Surrogate-model predictions

ML-predicted HSE06 run on CuAu-I ordered InGaAs2 in P-4m2, Ni at an interstitial site and the Be-on-In substitution on neighbouring sites, an ordered alloy finished: binding energy (positive if they attract) (Be_In(-1) + Ni_i(0) → Be_In–Ni_i(-1)) = 0.26 eV